Pd1 S1 (space group R-3m) | ML-r²SCAN+rVV10 | E_form: -0.31 eV atom⁻¹
PbSe(100)/Ca2Si(100) interface, coincidence cell 3 | ML-r²SCAN+rVV10 (remark: this method failed a lab check) | work of separation W_sep: 1.12 J/m²
F1 O1 Sc1 (space group Pmmn) | ML-r²SCAN+rVV10 | conduction-band effective mass: 2.21 m_e
Tl(0001) on SrO(001) (rock salt structure) | ML-r²SCAN+rVV10 with HSE06 band edges | n-type Schottky barrier height: 2.30 eV
La2 Nb1 Zn5 (space group P-4m2) | ML-DFT-r2SCAN | plasma frequency ω_p: 2.82 eV
BaxPb1−xTiO3 (x = 0.5)/CaZrO3 heterojunction, pseudomorphic on LaGaO3(001) | an ML model of a dielectric-dependent hybrid + spin-orbit coupling (remark: this method failed a lab check) | conduction-band offset (second layer minus the first layer): 2.35 eV
ordered Zr3In0.5Ga0.5 (3 1 2) surface (space group Pm-3) | ML-RPBE | RPBE ΔE_ads(*H): -0.98 eV
Al2 Pd2 Y1 (space group P4/nmm) | ML-DFT-r2SCAN | plasma frequency ω_p: 4.91 eV
Ge1 Mg2 S4 (space group Pnma), iron replacing magnesium | ML-DFT-HSE06 (remark: further charges may be stable) | (0/−) defect level above the top of the valence band: 3.15 eV
Fr10 Mg5 Sc7 Tl18 (space group P42/mmc) | ML-DFT-r2SCAN | E_form: -0.24 eV atom⁻¹
B1 In1 O4 Sr1 (2 1 0) surface (space group Pnma) | ML-r²SCAN+rVV10 | ionization potential: 5.70 eV
Bi1 La1 O3 (space group P21/c), temperature: 300 | ML-DFT-r2SCAN | isotropic average of the lattice thermal conductivity tensor at 300 K without isotopic disorder (phonon Boltzmann equation, r2SCAN meta-GGA): 1.93 W/m-K
Pd3B(010)/ZnAs(001) interface, coincidence cell 2 | ML-r²SCAN+rVV10 (remark: this method failed a lab check) | work of separation W_sep: 2.08 J/m²
β-AlIn0.25Ga0.75O3/β-Al1.5Ga0.5O3 on β-Ga2O3(−201) | an ML model of a dielectric-dependent hybrid + spin-orbit coupling (remark: this method failed a lab check) | conduction-band offset (second layer minus the first layer): 0.55 eV
C18H20Ag2N4O6S2 (space group P-1), hydrogen self-interstitial | ML-r²SCAN with HSE06 band edges (remark: further charges may be stable) | (+/0) defect level above the top of the valence band: 1.73 eV
Ru3Os on an a-Al2O3 substrate, interfacial oxygen 2 nm⁻² | ML-DFT-r2SCAN (remark: a learned potential made the glass) | unrelaxed work of adhesion: 1.59 J/m²